- I-42d ZnGeAs2(110) on Pnna SnWO4(010): ML-r2SCAN+rVV10 with HSE06 band edges VBO (ZnGeAs2 − SnWO4) 0.9 eV
- amorphous Sb12Sn18Se70: ML-r2SCAN+rVV10 (remark: a learned potential made the glass) E_form -0.2 eV/atom
- (10-1) La4GeN3 surface (No. 11): ML-DFT (r2SCAN) surface energy σ 0.7 J/m^2
- a-Ge0.18As0.1Te0.06Se0.66: ML-DFT (r2SCAN) (remark: a learned potential made the glass) static dielectric constant 9
- amorphous La44Ga32Sr24 oxynitride with 23% N: ML-DFT (r2SCAN) (remark: a learned potential made the glass) E_form -2.5 eV/atom
- EuIr2P2 (No. 154): ML-DFT (r2SCAN) low-frequency dielectric constant 43
- Ca2Pd6Zn (No. 166): ML-DFT (r2SCAN) predicted band gap 0.0 eV
- I4/mcm W5Si3(100)/Fm-3m Cs2TeCl6(100): ML-r2SCAN+rVV10 with HSE06 band edges (remark: this method failed a lab check) electron Schottky barrier 1.0 eV
- GaAs(100) contacted by ErAu: ML-r2SCAN with HSE06 band edges (remark: this method failed a lab check; 4f levels left out) electron Schottky barrier 0.2 eV
- ZnO(0001) contacted by TiGa3: ML-DFT (r2SCAN) interface energy E_int -1.5 J/m^2
- Al12Cu15Pd4Au5 (No. 174): ML-DFT (r2SCAN) electron-phonon resistivity at 300 K 12 μΩ·cm
- a-Ga0.04As0.48Te0.48: ML-r2SCAN+D3 (remark: a learned potential made the glass) predicted band gap Eg excluding band-tail states 1.0 eV
- NiF2 (No. 137), temperature: 300: ML-r2SCAN+rVV10 directionally averaged lattice thermal conductivity κl at 300 K for a monoisotopic composition (Peierls–Boltzmann equation, r2SCAN) 17 W/mK
- Sr2P6O17 (No. 4), Gd substitutional on Sr (GdSr), at the chemical potential limit most favorable to the defect: ML-r2SCAN with HSE06 band edges (remark: further charges may be stable) formation energy (EF = Eg/2) 0.8 eV
- LiPd3Si2 (Imm2): ML-DFT (r2SCAN) plasma frequency 3.9 eV
- a-Zn0.64In0.27Ge0.09O1.225: ML-r2SCAN with HSE06's shift (remark: a learned potential made the glass; this method failed a lab check) predicted Tauc band gap 2.2 eV